Formula  Functional  Remark  Formation energy [eV atom⁻¹]
a-Al-Mg-Sr-O-N (cation ratio Al:Mg:Sr = 69:17:14, N/(N+O) = 0.37)  ML-r2SCAN+rVV10  a learned potential made the glass  -2.44
amorphous Hf43Nb36Zr21 oxide  ML-r2SCAN+rVV10  a learned potential made the glass  -3.38
melt-quenched amorphous Nb2O5/PbO-doped TiO2 (4.2 mol% Nb2O5 and 3.1 mol% PbO)  ML-r2SCAN+rVV10  a learned potential made the glass  -3.22
amorphous Al77Si23 oxynitride with 43% N  ML-r2SCAN+rVV10  a learned potential made the glass  -2.29
melt-quenched amorphous Sb48Te32As20  ML-r2SCAN+rVV10  a learned potential made the glass  0.07
amorphous Al41Si55O4 at 2.838 g/cm³  ML-r2SCAN+rVV10  a learned potential made the glass  -0.01
amorphous Ge22Si22Se56  ML-r2SCAN+rVV10  a learned potential made the glass  -0.25
melt-quenched amorphous HfO2-La2O3-SiO2-Lu2O3 (molar ratio 62.4:10:20:7.6)  ML-r2SCAN+rVV10  a learned potential made the glass  -3.63
amorphous Al83Co8P9 oxide  ML-r2SCAN+rVV10  a learned potential made the glass  -3.05
amorphous Hf63N28Nb9 oxide  ML-r2SCAN+rVV10  a learned potential made the glass  -3.16
a-Sc44Ta29B27  ML-r²SCAN  a learned potential made the glass  -0.09
melt-quenched amorphous Si0.37B0.33Al0.3O0.72N0.64  ML-r2SCAN+rVV10  a learned potential made the glass  -1.97
amorphous Hf57Se43 oxide  ML-r2SCAN+rVV10  a learned potential made the glass  -2.58
melt-quenched amorphous GeO2-ZrO2-Ta2O5-Bi2O3 (molar ratio 56.2:35.7:4.3:3.8)  ML-r2SCAN+rVV10  a learned potential made the glass  -2.45
melt-quenched amorphous Te51Se40P9  ML-r2SCAN+rVV10  a learned potential made the glass  0.10
amorphous Sb28Pb12S47Se13  ML-r2SCAN+rVV10  a learned potential made the glass  -0.23